Surrogate-model predictions for real and hypothetical materials (not first-principles results):

ML-r2SCAN run on MoCrAs4 (space group Cm) finished: ρλ product along the least favorable axis = 113 ×10⁻¹⁶ Ω m²
ML-r2SCAN run on Mg₉Sn₂Al (space group #123) finished: ρλ product along the least favorable axis = 13 ×10⁻¹⁶ Ω m²
ML-r²SCAN+rVV10 run on La₄RuSe₃ (space group #13) finished: ρλ product along the least favorable axis = 81 ×10⁻¹⁶ Ω m²
ML-r²SCAN+rVV10 run on Sc₇As₃C₂ (space group #65) finished: ρλ product along the least favorable axis = 33 ×10⁻¹⁶ Ω m²
ML-r2SCAN run on Ti₄Rh₄Pb₅ (space group #87) finished: ρλ product along the least favorable axis = 38 ×10⁻¹⁶ Ω m²
ML-r2SCAN run on Sn₂Ru (space group #71) finished: ρλ product along the least favorable axis = 20 ×10⁻¹⁶ Ω m²
ML-r2SCAN run on ScHf₃Fe₈ (space group #160) finished: ρλ product along the least favorable axis = 20 ×10⁻¹⁶ Ω m²
ML-r2SCAN run on Cr3NiN (space group P21/m) finished: ρλ product along the least favorable axis = 60 ×10⁻¹⁶ Ω m²
ML-r2SCAN run on Sc₄MgMo (space group #123) finished: ρλ product along the least favorable axis = 48 ×10⁻¹⁶ Ω m²
ML-r2SCAN run on SrBa₂ZnGa (space group #44) finished: ρλ product along the least favorable axis = 70 ×10⁻¹⁶ Ω m²
ML-r2SCAN run on Cr7Ga6Si6BMo9 (space group Pc) finished: ρλ product along the least favorable axis = 73 ×10⁻¹⁶ Ω m²
ML-r2SCAN run on Au₂GaSn (space group #59) finished: ρλ product along the least favorable axis = 14 ×10⁻¹⁶ Ω m²